{"compound": "Fe3Mn2Ta2O12(100)", "space_group": "Pn-3, #201", "method": "ML-r2SCAN+U", "valence band maximum below the vacuum level [eV]": 5.8}
{"compound": "CdZn2S3", "space_group": "Cc, #9", "system": "H in an interstitial position (H_i), in the growth that favours it most", "method": "ML-r2SCAN with HSE06 band edges", "remark": "further charges may be stable", "formation energy ΔE_f with the Fermi level at the center of the bandgap [eV]": 1.7}
{"compound": "KInP", "space_group": "C2/m, #12", "method": "ML-r2SCAN+rVV10", "effective mass of a hole (m*_h) [mₑ]": 0.8}
{"compound": "CaCuIrSi2", "space_group": "I-4m2, #119", "system": "Cu–Ir exchange defect, charge: 0", "method": "ML-r²SCAN", "total energy change on exchanging the positions of two nearby atoms [eV]": 0.0}
{"compound": "Na2CoO2", "space_group": "P21/c, #14", "method": "ML-r2SCAN+U and HSE06", "ε(0)": 7}
{"compound": "Fr3PdH5", "space_group": "P4/mbm, #127", "method": "ML-r²SCAN", "ε(0)": 11}
{"compound": "Fe4As3PO16", "space_group": "Cm, #8", "method": "ML-r2SCAN+U", "remark": "without LO-TO splitting", "maximum zone-center phonon frequency (no LO-TO splitting) [cm-1]": 1038}
{"compound": "RbScSnBr6(2-1-12)", "space_group": "P312, #149", "method": "ML-r2SCAN+rVV10", "surface energy σ [J/m2]": 0.2}
{"compound": "BiSb3Se6", "space_group": "R-3m, #166", "system": "Se vacancy migration, ion charge: -2, path: the easiest", "method": "ML-HSE06 on a learned potential's paths", "diffusion energy barrier [eV]": 0.9}
{"compound": "In0.75Al0.25P/AlAs0.1875P0.8125 on GaAs(110)", "method": "ML-HSE06 with spin–orbit coupling", "remark": "this method failed a lab check", "CBO (second layer − the first layer) [eV]": -0.2}
{"compound": "Hf3As(100)", "space_group": "Pm-3n, #223", "method": "ML-GGA-PBEsol", "surface energy σ [J/m2]": 1.8}
{"compound": "TiGa3CoCu3Pd8", "space_group": "P-42m, #111", "method": "ML-r2SCAN, quasi-harmonic to first order", "r²SCAN orientation-averaged coefficient of linear thermal expansion at 300 K [ppm/°C]": 13}
{"compound": "CaB2HfO6", "space_group": "R3", "method": "ML-r²SCAN", "effective mass of a hole (m*_h) [mₑ]": 3}
{"compound": "Sc6Pd5", "space_group": "Immm", "method": "ML-r²SCAN", "estimated energy band gap [eV]": 0.0}
{"compound": "NaCaAsS4", "space_group": "Pnma", "system": "(010) surface, from the bulk band edges", "method": "ML-HSE", "valence band maximum below the vacuum level [eV]": 6.4}
{"compound": "melt-quenched amorphous Ge26Si11Sb8Se27S28 (at.%)", "method": "ML-r2SCAN+D3", "remark": "a learned potential made the glass", "estimated band gap excluding tail states [eV]": 1.7}
{"compound": "CsYSe2", "space_group": "R-3m, #166", "method": "ML-r2SCAN+rVV10", "ΔH_f [eV atom⁻¹]": -2.1}
{"compound": "melt-quenched amorphous Sc2O3–SrO–SiO2–TiO2 (62.6 mol% Sc2O3, 19.5 mol% SrO, 13 mol% SiO2, 4.9 mol% TiO2)", "method": "an ML model of a learned potential", "dens. [g cm⁻³]": 3.8}
{"compound": "Mg21NbAl3Pd15", "space_group": "P4/mmm, #123", "method": "ML-r²SCAN", "compression modulus [GPa]": 88}
{"compound": "YO(BrO3)", "space_group": "P31, #144", "method": "ML-r2SCAN+rVV10", "CBM effective mass [mₑ]": 2.2}
{"compound": "Cu3Au(111) coating on Zr-terminated strontium zirconate (010)", "method": "ML-r2SCAN+rVV10 with HSE06 band edges", "electron barrier height [eV]": 2.2}
{"compound": "LiMgAsS4", "space_group": "I-4, #82", "method": "ML-r²SCAN", "effective mass of a hole (m*_h) [mₑ]": 2.0}
{"compound": "Ni on 3C-SiC(001)", "method": "ML-r²SCAN", "interfacial energy γ [J/m2]": 1.3}
{"compound": "zinc phosphide (001)/RbSmSe2(10-14) interface, fit 4", "method": "ML-r2SCAN+rVV10 with HSE06 band edges", "remark": "4f levels left out", "VBO (film − the substrate) [eV]": 1.8}
{"compound": "La3Zn4Ga4(107)", "space_group": "Immm, #71", "method": "ML-r²SCAN", "work function [eV]": 3.6}
{"compound": "InAs/In0.875Ga0.125As0.6875Sb0.3125 on InP(001)", "method": "ML-HSE06 with spin–orbit coupling", "remark": "this method failed a lab check", "CBO (second layer − the first layer) [eV]": 0.2}
{"compound": "Cs3Si3BiAs6Se15", "space_group": "P-1, #2", "method": "ML-r²SCAN", "estimated energy band gap [eV]": 1.8}
{"compound": "Zn4AsPI2", "space_group": "I-4, #82", "method": "ML-r2SCAN+rVV10", "estimated energy band gap [eV]": 1.9}
{"compound": "strontium chloride (110) with a zirconium ditelluride (0001) overlayer", "method": "ML-r2SCAN+rVV10 with HSE06 band edges", "remark": "this method failed a lab check", "electron barrier height [eV]": 4.3}
{"compound": "ZnTa2O6", "space_group": "P42/mnm", "system": "Co on Zn's site", "method": "ML-r2SCAN with HSE06 band edges", "remark": "further charges may be stable", "charge-state transition level (+/0) referenced to the VBM [eV]": 1.5}
{"compound": "amorphous SiO2/HfO2 gate stack with 75% Nd–25% Dy oxide dipole layer", "method": "ML-r²SCAN", "remark": "a learned potential made the glass; this method failed a lab check; the HfO2 is largely crystalline", "threshold voltage shift ΔV_th [V]": -0.54}
{"compound": "SrSn0.75Ti0.25O3/K0.5Ag0.5TaO3 on SrSnO3(001)", "method": "an ML model of a dielectric-dependent hybrid with spin–orbit coupling", "remark": "this method failed a lab check", "CBO (second layer − the first layer) [eV]": -1.0}